Calculated results with some random noise added

bulk 2H-MoS2, vacant Mo site and a single Re atom replacing Mo side by side; approximate HSE06 (remark: the donor level of Re_Mo is probably too deep); binding energy (positive if they attract) (Fermi level at mid-gap): 1.1 eV
monoclinic ZrO2, substitutional Ta on the Zr site directly beside the Ca-on-Zr substitution; approximate HSE06; binding energy (attraction positive) for Ca_Zr(-2) + Ta_Zr(0) → Ca_Zr–Ta_Zr(-2): 0.6 eV
hafnon, HfSiO4, nearest-neighbour pair of F substituting for O and a single Si vacancy; approximate HSE06 (remark: the host may rearrange around F_O–v_Si(0); F_O–v_Si can rearrange into a lower defect; v_Si can rearrange into a lower defect); defect-pair binding energy for F_O(+1) + v_Si(-1) → F_O–v_Si(0): 2.49 eV
cubic BN, one S atom in place of a host N atom and C occupying one B site side by side; approximate HSE06 (remark: C_B–S_N(0) can rearrange into a lower defect; C_B–S_N can rearrange into a lower defect); E_B (neutral): 2.09 eV
monoclinic HfO2 (space group P21/c), complex of S at an O site and Sr on the Hf site; approximate HSE06; binding energy for S_O(0) + Sr_Hf(-2) → S_O–Sr_Hf(-2): 0.48 eV
zinc-blende GaAs, nearest-neighbor pair of a hydrogen interstitial and silicon replacing an arsenic atom; approximate HSE06; binding energy with pair and constituents neutral: 2.18 eV
wurtzite GaN (space group P63mc), B at a site normally held by Ga and the N vacancy on neighbouring sites; approximate HSE06; Fermi-level-dependent binding energy at the valence band's top: 1.59 eV
α-Al2O3, single Hf atom replacing Al immediately neighbouring the La-on-Al substitution; approximate HSE06 (remark: Hf_Al–La_Al(+3) may not be converged); fixed-charge binding energy (q = +3): -0.4 eV
bixbyite In2O3, complex of Ga substituting for In and the O vacancy; approximate HSE06; E_B (neutral): 0.46 eV
germanium, one Ga atom in place of a host Ge atom with substitutional In on the Ge site as its nearest neighbour; approximate HSE06; binding energy of the pair in charge state -2: -0.52 eV
C (space group Fd-3m), complex of B substituting for C and a P atom occupying a C site; approximate HSE06; binding energy (attraction positive) for B_C(-1) + P_C(+1) → B_C–P_C(0): 2.08 eV
β-Si3N4, complex of carbon replacing a nitrogen atom and substitutional oxygen on the nitrogen sublattice; approximate HSE06; binding energy (positive if they attract) (C_N(0) + O_N(+1) → C_N–O_N(+1)): -0.18 eV
zinc-blende GaP, Mg on Ga's site next to Zn on Ga's site; approximate HSE06; binding energy (positive if they attract) (Fermi level at the valence band's top): 0.17 eV
C-type Sc2O3, N_O substitutional defect directly beside one Mg atom in place of a host Sc atom; approximate HSE06; binding energy for E_F pinned at the conduction band's bottom: -0.69 eV
4H-SiC (space group P63mc), one Mg atom in place of a host Si atom paired with Be occupying one Si site at nearest-neighbour distance; approximate HSE06; pair binding energy (Be_Si(-1) + Mg_Si(-1) → Be_Si–Mg_Si(-2)): -0.2 eV
anatase TiO2, F_O-N_O complex; approximate HSE06 (remark: F_O–N_O(+6) has rearranged away from the named sites; F_O–N_O(+6) may not be converged); energy lowering upon pairing, F_O(+1) + N_O(+5) → F_O–N_O(+6): 0.04 eV
diamond cubic Si (space group Fd-3m), aluminum in place of one silicon atom paired with a hydrogen atom at an interstitial site; approximate HSE06; binding energy (positive if they attract) (between neutral defects): 2.04 eV
wurtzite AlN, Li on Al's site next to Y on Al's site; approximate HSE06; neutral-state association energy: 0.37 eV
zinc-blende ZnS (space group F-43m), vacant S site as a nearest neighbour of a single Cl atom replacing S; approximate HSE06; pair binding energy (Cl_S(+1) + v_S(+2) → Cl_S–v_S(+3)): -0.91 eV
α-quartz SiO2 (space group P3221), substitutional Zr on the Si sublattice beside a B atom occupying a Si site; approximate HSE06; neutral-state association energy: 0.29 eV
HfZrO4 (space group Pc), Sc_Hf-Y_Zr complex, an ordered alloy; approximate HSE06; association energy for Sc_Hf(0) + Y_Zr(0) → Sc_Hf–Y_Zr(0): 0.85 eV
cubic Y2O3, single Y vacancy and Ca at a site normally held by Y on neighbouring sites; approximate HSE06 (remark: Ca_Y–v_Y(-4) may not be converged); reaction energy gain for Ca_Y(-1) + v_Y(-3) → Ca_Y–v_Y(-4): -0.69 eV
fluorite CaF2, O-on-F substitution directly beside La occupying one Ca site; approximate HSE06 (remark: the host may rearrange around La_Ca–O_F(+2); the host may rearrange around O_F(+1)); binding energy (attraction positive) for La_Ca(+1) + O_F(+1) → La_Ca–O_F(+2): -0.55 eV
zinc-blende SiGe (space group F-43m), vacancy on the Si sublattice immediately neighbouring a vacancy on the Si sublattice, an ordered alloy; approximate HSE06 (remark: v_Si–v_Si(-2) can rearrange into a lower defect; v_Si–v_Si can rearrange into a lower defect); binding energy (positive if they attract) (v_Si(-1) + v_Si(-1) → v_Si–v_Si(-2)): 0.35 eV
InGaZnO4 (space group P2/m), Hf on In's site next to Li on Zn's site, an ordered alloy; approximate HSE06; charge-conserving binding energy for Hf_In(+1) + Li_Zn(0) → Hf_In–Li_Zn(+1): 0.4 eV
β-Ga2O3, S_O-S_O pair; approximate HSE06; stabilization energy of the pair in S_O(0) + S_O(0) → S_O–S_O(0): 0.14 eV